Estimates for ideal, clean interfaces

ML-estimated r²SCAN+rVV10 gives the CuAl2(110)/SnSe(100) (Pnma) interface (remark: this method failed a lab check: work of separation) a work of interfacial separation of 1 J m⁻².

ML-estimated r²SCAN+rVV10 predicts that the Ti2N(210)/ErMg(110) interface has a work of interfacial separation of 2.7 J m⁻².